Surrogate-model predictions

estimated hybrid DFT (HSE06) run on 4H-SiC (P63mc), interstitial Mn next to interstitial Mn (remark: shallow levels aren't counted) finished: transition level above valence band (+2/+1) = 1.75 eV
ML-predicted hybrid DFT (HSE06) run on β-trisilicon tetranitride, I_N-S_N pair finished: binding energy (positive if they attract) (I_N(-2) + S_N(-1) → I_N–S_N(-3)) = 0.46 eV
ML-hybrid DFT (HSE06) run on zinc-blende boron nitride, La_B-v_B pair finished: binding energy (positive if they attract) (La_B(0) + v_B(-3) → La_B–v_B(-3)) = 1.81 eV
ML-estimated hybrid DFT (HSE06) run on baddeleyite-type hafnium(IV) oxide, Sc_Hf-Si_Hf pair finished: binding energy (positive if they attract) (Sc_Hf(+1) + Si_Hf(+1) → Sc_Hf–Si_Hf(+2)) = 0.48 eV
ML-estimated hybrid DFT (HSE06) run on ordered zinc-blende InGaAs₂, tin hopping between interstitial positions, q = 0 finished: migration barrier = 0.62 eV
ML-estimated DFT (r2SCAN) run on rutile titanium(IV) oxide, tellurium hopping between interstitial positions, q = +6 finished: migration barrier = 1.83 eV
ML-hybrid DFT (HSE06) run on diamond (carbon), Mg_C-Niᵢ pair finished: binding energy (positive if they attract) (between neutral defects) = 4.33 eV
estimated hybrid DFT (HSE06) run on corundum (aluminum(III) oxide), v_Al-Cᵢ pair finished: binding energy (positive if they attract) (Fermi level at the valence band's top) = 2.04 eV
surrogate hybrid DFT (HSE06) run on 2H-moly disulfide (P6₃/mmc, #194), F_S-Re_Mo pair finished: binding energy (positive if they attract) (F_S(0) + Re_Mo(0) → F_S–Re_Mo(0)) = 0.39 eV
ML-hybrid DFT (HSE06) run on β-Ga2O3 (C2/m), Cd on Ga's site next to interstitial Cl (remark: shallow levels aren't counted) finished: transition level above valence band (+1/0) = 0.61 eV
ML-estimated DFT (r2SCAN) run on CdTe (F-43m), Sn migration by the interstitial mechanism, zinc-blende, charge +1 finished: migration barrier = 0.71 eV
ML-estimated hybrid DFT (HSE06) run on rhombohedral yttrium oxide fluoride, v_Y-mediated Lu_Y diffusion, q = -3 finished: migration barrier = 3.1 eV
ML-hybrid DFT (HSE06) run on monoclinic ZrO2 (P21/c), Ga on Zr's site next to interstitial Cl (remark: shallow levels aren't counted) finished: transition level above valence band (-1/-2) = 3.91 eV
surrogate hybrid DFT (HSE06) run on diamond cubic Si (Fd-3m), Ti on Si's site next to interstitial Si (remark: shallow levels aren't counted) finished: transition level above valence band (0/-1) = 1.13 eV
ML-predicted DFT (r2SCAN) run on bcc wolfram, v_W-mediated O_W diffusion finished: migration barrier = 1.79 eV
ML-hybrid DFT (HSE06) run on HfSiO4 (I41/amd), Ge on Si's site next to a vacancy of Hf (remark: shallow levels aren't counted) finished: transition level below conduction band (-3/-4) = 5.03 eV